Estimates from a network trained on simulations for possibly hypothetical materials (not calculations):

Q: What does ML-r2SCAN meta-GGA give for ZnNaHP₂O₇ [No. 2]?
A: The modulus of elasticity in shear is 37 GPa.

Q: What does ML-r2SCAN meta-GGA give for a RuPb/a-SiO₂ stack (remark: a learned potential made the glass; this method failed a lab check)?
A: The effective workfunction Φ_eff is 3.9 eV.

Q: What does ML-r²SCAN with HSE06 band edges give for an Al substitutional on Zr in PtZrO₄ [No. 109] (at the defect's most favorable μ limit) (remark: further charges may be stable)?
A: The formation energy with the Fermi level at midgap is 0.7 eV.

Q: What does ML-r²SCAN+rVV10 give for Al(111) [Fm-3m]/MgSiN₂(010) [Pna2₁] (remark: this method failed a lab check)?
A: The work of separation (WoS) is 1.7 J m⁻².

Q: What does ML-r2SCAN meta-GGA give for C solute in Ni at 500 K?
A: The ΔG_seg (bulk → GB) is -0.8 eV.

Task: estimate the ML-r²SCAN+rVV10 result for Fm-3m NaCl(110) on Pm-3m PbTiO3(100) (remark: this method failed a lab check).
Answer: work of separation (WoS) 0.7 J m⁻²

Q: What does ML-r²SCAN+rVV10 with HSE06 band edges give for P63/m AcCl3(10-10) on I4/mmm BaO2(001)?
A: The valence band offset of AcCl₃ with respect to BaO₂ is -2.3 eV.

Task: estimate the ML-r2SCAN meta-GGA result for a Ga₆Co₇Zr₄(111) slab [No. 229].
Answer: ΔE_ads(OH) at the r²SCAN level -1.8 eV

Q: What does ML-r²SCAN+rVV10 give for MnMg₃Te₄ [No. 31]?
A: The incompressibility is 40 GPa.

Q: What does ML-r²SCAN+rVV10 with HSE06 band edges give for CuZn(110) on ZrO2(111) (baddeleyite structure)?
A: The electron injection barrier is 1.3 eV.

Q: What does ML-r²SCAN+rVV10 give for CsCdI3 [P21/c]?
A: The hole effective mass mh* is 2.3 m_0.

Q: What does ML-r²SCAN with hybrid band edges give for amorphous Lu0.7Si0.3O1.65 on monolayer WSe2 (remark: a learned potential made the glass; this method failed a lab check)?
A: The conduction band discontinuity (barrier for electrons) is 2.2 eV.

Q: What does ML-r²SCAN+rVV10 give for a dilute Cr dopant in Sb [No. 166]?
A: The heat of solution with respect to the pure elemental solute is 1.0 eV.

Q: What does ML-r2SCAN meta-GGA give for the (211) surface of MgSe [I-43d] (from the bulk band edges)?
A: The IP is 6.6 eV.

Q: What does ML-r²SCAN+rVV10 give for PaMg₃Ca₂Cs₉S₁₅ [No. 2] (remark: without LO-TO splitting)?
A: The highest optical phonon frequency at Γ is 478 1/cm.

Task: estimate the ML-r2SCAN meta-GGA result for a Ti₄CaN₆(100) slab [No. 12].
Answer: IP 2.6 eV

Task: estimate the ML-r2SCAN meta-GGA result for the diamond(111)–Mo₂B interface.
Answer: areal energy density of the interface 3.8 J m⁻²

Task: estimate the ML-r2SCAN meta-GGA result for the (111) surface of CdTiO3 [Pna21].
Answer: surface energy per unit area 1.1 J m⁻²

Task: estimate the ML-r²SCAN+D3 result for Ge₃₇Si₁₉Ga₃₆Te₈ glass (remark: a learned potential made the glass).
Answer: predicted band gap Eg excluding band-tail states 1.5 eV

Q: What does ML-r2SCAN meta-GGA give for InNi₅Mg₆ [No. 65]?
A: The plasma frequency is 5.4 eV.

Q: What does ML-r2SCAN meta-GGA give for SrSbF₇ [No. 11] (remark: without LO-TO splitting)?
A: The highest optical phonon frequency at Γ is 668 1/cm.

Q: What does ML-r²SCAN+rVV10 give for AlPO₄(0001) [P3₁21]/CaMg₂N₂(10-11) [P-3m1], fit 3 (remark: this method failed a lab check)?
A: The work of separation (WoS) is 2.2 J m⁻².

Q: What does ML-HSE06 + SOC give for the In₀.₇₅Al₀.₂₅As₀.₄₃₇₅P₀.₅₆₂₅–Ga₀.₂₅In₀.₇₅P heterointerface (substrate: MgSe(110)) (remark: this method failed a lab check)?
A: The conduction band offset of In₀.₇₅Ga₀.₂₅P with respect to In₀.₇₅Al₀.₂₅As₀.₄₃₇₅P₀.₅₆₂₅ is -0.1 eV.

Q: What does ML-r2SCAN meta-GGA give for AlPd₃H [No. 127]?
A: The ΔEf is -0.6 eV/atom.

Q: What does ML-r²SCAN with HSE06 band edges give for an O substitutional on As in Ga₇InAs₈ [No. 216] (at the defect's most favorable μ limit) (remark: further charges may be stable)?
A: The formation energy with the Fermi level at midgap is 2.1 eV.

Task: estimate the ML-HSEsol result for SnGa₄C₄ [No. 186].
Answer: predicted band-gap energy 1.1 eV

Q: What does ML-r2SCAN meta-GGA give for a neutral vacant Pt site in ZnPt₂Mn [No. 139] (Pt-rich regime)?
A: The formation energy E_f is 2.0 eV.

Q: What does ML-r²SCAN+rVV10 with HSE06 band edges give for Ge₂ON₂(100) [Cmc2₁] on V₂MoO₈(010) [Cmm2]?
A: The valence band offset of Ge₂ON₂ with respect to V₂MoO₈ is -0.4 eV.

Q: What does ML-r²SCAN+rVV10 give for Sb₄₀Ge₁₅Se₄₅ glass (remark: a learned potential made the glass)?
A: The modulus of elasticity in tension is 24 GPa.

Q: What does ML-RPBE give for the (001) surface of Y3Au2In [P4/mmm]?
A: The carbon adsorption energy calculated with the RPBE functional is 1.8 eV.

Task: estimate the ML-HSE06 on a learned potential's paths result for vacancy-mediated Cs self-diffusion in C₁₄H₁₄CsN₅O₃ [No. 13] (ion charge: 1, path: the easiest).
Answer: migration barrier Em 0.8 eV

Task: estimate the ML model of a learned potential result for Se₂₀Mg₁₉Te₆₁ glass.
Answer: mass density 5.1 g/cm³